* tetragonal AgCd<sub>2</sub>AlS<sub>4</sub> in I-42m: ML-HSE06 predicted minimum direct band gap 2.6 eV
* Sr3MgSiN4 in P1: ML-r2SCAN predicted minimum direct band gap 2.2 eV
* Ba2La2TiNb2O12 in R-3: ML-r2SCAN predicted minimum direct band gap 3.5 eV
* rhombohedral Mg<sub>2</sub>Fe<sub>3</sub>RhO<sub>8</sub> in R-3m: ML-r2SCAN predicted minimum direct band gap 1.0 eV
* monoclinic CsGe<sub>7</sub>O<sub>3</sub>F<sub>15</sub> in P2<sub>1</sub>/m: ML-HSE06 predicted minimum direct band gap 5.2 eV
* monoclinic CdZn<sub>2</sub>Be<sub>2</sub>Te<sub>5</sub> in C2: ML-r2SCAN predicted minimum direct band gap 2.3 eV
* orthorhombic Bi<sub>2</sub>Te<sub>3</sub> in Cmc2<sub>1</sub>: ML-HSE06 predicted minimum direct band gap 1.0 eV
* monoclinic ScWSbO<sub>6</sub> in P2<sub>1</sub>/c: ML-r2SCAN predicted minimum direct band gap 3.1 eV
* orthorhombic Sr<sub>2</sub>ScAlO<sub>5</sub> in Fmmm: ML-HSE06 predicted minimum direct band gap 4.9 eV
* monoclinic NaLi<sub>3</sub>PaNiS<sub>9</sub> in P2<sub>1</sub>/c: ML-r2SCAN predicted minimum direct band gap 0.7 eV
* cubic RbGaS<sub>2</sub> in P-43m: ML-GW (G0W0@r²SCAN) predicted minimum direct band gap 4.8 eV
* tetragonal Cs<sub>4</sub>Rb<sub>2</sub>Sn<sub>2</sub>Hg<sub>2</sub>GeTe<sub>12</sub> in I4<sub>1</sub>/acd: ML-HSE06 predicted minimum direct band gap 1.4 eV
* tetragonal Pa<sub>3</sub>As<sub>2</sub>PBr<sub>18</sub> in I4/m: ML-r²SCAN+rVV10 predicted minimum direct band gap 1.7 eV
* triclinic Rb<sub>10</sub>Co<sub>4</sub>O<sub>9</sub> in P1: ML-HSE06 predicted minimum direct band gap 3.0 eV
* tetragonal Li<sub>2</sub>BaBr<sub>4</sub> in I422: ML-PBE0 predicted minimum direct band gap 6.6 eV
* LaBrClF in R3m: ML-HSE06 predicted minimum direct band gap 5.6 eV
* trigonal TlScMo<sub>2</sub>O<sub>8</sub> in P-3m1: ML-r2SCAN predicted minimum direct band gap 4.1 eV
* Ba2P7F in P21/m: ML-r²SCAN+rVV10 predicted minimum direct band gap 1.8 eV
* Fr2GeOS2 in C2/m: ML-r²SCAN+rVV10 predicted minimum direct band gap 3.2 eV
* rhombohedral NiTi<sub>2</sub>SbO<sub>6</sub> in R3: ML-r²SCAN+rVV10 predicted minimum direct band gap 1.0 eV
* rhombohedral Sr<sub>3</sub>ZnO<sub>4</sub> in R-3c: ML-HSEsol predicted minimum direct band gap 4.0 eV
* orthorhombic Rb<sub>2</sub>PbO<sub>3</sub> in Pnma: ML-HSE06 predicted minimum direct band gap 2.8 eV
* orthorhombic Mg<sub>5</sub>CrN<sub>5</sub> in Pbcm: ML-r2SCAN predicted minimum direct band gap 0.4 eV
* rhombohedral LuScTa<sub>7</sub>V<sub>7</sub>Te<sub>38</sub> in R3: ML-r2SCAN predicted minimum direct band gap 0.3 eV
* GaSiCN in Pmn21: ML-r²SCAN+rVV10 predicted minimum direct band gap 3.4 eV
* AcTaO4 in P21/c: ML-HSE06 predicted minimum direct band gap 5.2 eV
* MnPt(CN)6 in Fm-3m: ML-r2SCAN predicted minimum direct band gap 3.3 eV
* monoclinic K<sub>4</sub>Si(P<sub>2</sub>S<sub>6</sub>)<sub>2</sub> in C2/c: ML-HSE06 predicted minimum direct band gap 3.6 eV
* Pt2WSeO8 in P31m: ML-HSE06 predicted minimum direct band gap 2.1 eV
* rhombohedral HgIn<sub>2</sub>I<sub>2</sub> in R-3m: ML-HSE06 predicted minimum direct band gap 1.2 eV
* Tl2HgPbBr4 in C2/m: ML-r²SCAN+rVV10 predicted minimum direct band gap 2.2 eV
* C3H9F2CuNO2 in P21/c: ML-r²SCAN+rVV10 predicted minimum direct band gap 1.7 eV